Estimates, from a fitted model

# ML-estimated energy gap [eV]; ML-estimated thermal conductivity [W/mK]; ML-estimated compression modulus [GPa]; ML-estimated enthalpy of formation from the elements [eV/atom]; ML-estimated Debye θ [K]
Ta2S5: 0.81 2.99 41.2 -1.01 236
CoCrSb2O7: 2.08 5.7 178 -1.75 519
CuAgBS3 (P213): 2.14 0.69 70 -0.33 255
La2CdSe2O6: 3.74 1.34 83 -2.26 297
YSBO2: 4.13 5.6 62 -2.82 324
KTaS7Se2: 1.83 1.05 17.7 -0.64 184
Bi8Cl2O11: 2.83 1.17 40.1 -1.28 195
BiFe2RhO6 (P-1): 1.47 3.64 140 -1.41 384
Tb0.39Y0.61B66: 0.86 56 196 -0.14 1163
PbSr2O2: 1.23 6.5 52 -2.33 232
KGa0.02Er1.98AsS7: 2.43 1.06 36.5 -1.32 243
GaP0.2Sb0.8: 0.87 7.3 64 -0.27 291
WAg2Se4 (Fd-3m): 1.61 1.01 17.3 -0.25 131
VI: 1.94 3.18 28.1 -0.56 169
Al1.5Fe0.5SiO5: 4.13 5.5 131 -3.07 635
Ag3SBr0.3I0.7 (Pm-3m): 0.99 0.248 44.5 -0.20 140
Rb2HgPb3Se8: 1.40 0.419 21.3 -0.54 136
Bi2AgCuSe4: 0.53 0.482 53 -0.28 174
Sb2TeS2: 0.83 0.89 32.3 -0.26 193
Fe6Sm4S15: 0.62 2.14 63 -1.30 302
InYS3: 2.13 1.87 59 -1.54 263
SrZr0.85Hf0.15O3: 5.40 3.65 154 -3.68 530
NaTlGa2S4 (I-42d): 2.84 1.15 34.6 -0.91 217
RbYSe2: 3.23 2.42 39.3 -2.00 236
LuAgSe2 (R-3m): 1.83 1.04 59 -1.31 190
Sr1.8Ba0.2H3NO6: 3.97 1.24 46.8 -1.67 333
PbTl4S3: 0.85 0.59 24.1 -0.38 122
MgB3.97C0.03: 1.31 12.5 156 -0.19 1012
Sr0.21Pb0.79Se: 0.70 0.97 51 -0.84 181
Li2O6SZr: 5.55 3.14 91 -2.56 567
HoFe0.19Cr0.81O3: 2.39 3.24 198 -3.13 509
Na1.6Au0.4Ga2SnS6: 2.51 1.00 28.8 -0.89 223